# Neural-network predictions for possibly hypothetical materials

crystal  symmetry  theory  result
As2Se2S  P21/m  ML-HSEsol  high-frequency dielectric constant ε∞ 11.4
PuSc6Al7Zn7Fe7O40  P21  ML-r2SCAN+U and HSE06  high-frequency dielectric constant ε∞ 4.32
lead metatantalate  P-31m  ML-r2SCAN  high-frequency dielectric constant ε∞ 4.66
Ba2GeTe4  Ama2  ML-r2SCAN and r2SCAN+rVV10  high-frequency dielectric constant ε∞ 6.87
NaKGe₄I₈F₂  Cmcm  ML-r2SCAN  ε∞ (r2SCAN) 6.12
Al4TaNb3O16  Pm  ML-r2SCAN+U and HSE06  high-frequency dielectric constant ε∞ 3.97
Ba2YAg5Se6  C2/m  ML-r2SCAN  high-frequency dielectric constant ε∞ 7.21
Ga₃In₂Cu₃P₂S₆  P-4m2  ML-r2SCAN  ε∞ (r2SCAN) 8.5
In₂Rb₈O₇  P2₁/c  ML-HSE06  high-frequency dielectric constant ε∞ 2.92
MnH2V2O7  C2/c  ML-HSE06  high-frequency dielectric constant ε∞ 3.83
Sn₃Ra₂O₈  C2/m  ML-r2SCAN  high-frequency dielectric constant ε∞ 3.58
TlRb₃Te₂I₈Br₄  C2/c  ML-r2SCAN and r2SCAN+rVV10  high-frequency dielectric constant ε∞ 5.35
Mg₈SrBaO₁₀  C2/m  ML-PBE0  high-frequency dielectric constant ε∞ 3.12
Ca₄NaB₃N₆  C2/m  ML-HSE06  high-frequency dielectric constant ε∞ 3.89
Hg₉Ni₂MgS₈O₄  C2/m  ML-HSE06  high-frequency dielectric constant ε∞ 6.97
ZnCd₂MgSe₄  I-42m  ML-HSE06  high-frequency dielectric constant ε∞ 5.50
As16Se21S3  P-1  ML-r2SCAN and r2SCAN+rVV10  high-frequency dielectric constant ε∞ 11.2
DyCo₃B₄O₁₂  R32  ML-r2SCAN  high-frequency dielectric constant ε∞ 5.20
PtMoNbLaO₇  P2₁2₁2₁  ML-HSE06  high-frequency dielectric constant ε∞ 5.94
Rb₂ZrI₆O₁₈  R-3  ML-r2SCAN  high-frequency dielectric constant ε∞ 3.76
FeMn₂BiO₆  R3  ML-r2SCAN+U and HSE06  high-frequency dielectric constant ε∞ 7.95
BaLaAlO4  P2/m  ML-HSE06  high-frequency dielectric constant ε∞ 3.62
VGaMg₂N₄  P4/nnc  ML-r2SCAN  ε∞ (r2SCAN) 5.74
CdBe4Se5  I-4m2  ML-r2SCAN  high-frequency dielectric constant ε∞ 5.82
gallium phosphate  C222₁  ML-r2SCAN  high-frequency dielectric constant ε∞ 2.45
Bi₅Ac₃O₈I₄Cl₄  P4mm  ML-r2SCAN  ε∞ (r2SCAN) 5.50
Fe₄TlGaO₇  C2  ML-HSE06  high-frequency dielectric constant ε∞ 4.59
NaCsTe₂O₂F₁₀  C2/c  ML-r2SCANh  high-frequency dielectric constant ε∞ 2.01
CaBeS2  P-4m2  ML-r2SCAN  high-frequency dielectric constant ε∞ 4.63
ScSb₃O₆  R-3c  ML-r2SCANh  high-frequency dielectric constant ε∞ 4.47
CuLu₂S₄  Fd-3m  ML-HSE06  high-frequency dielectric constant ε∞ 7.65
Zr₇Ca₂O₁₆  R-3  ML-r2SCAN  ε∞ (r2SCAN) 4.50